Compound & Theory & Density [g/cm³] \\
\hline
amorphous As52Se48 & an ML model of a learned potential & 4.28 \\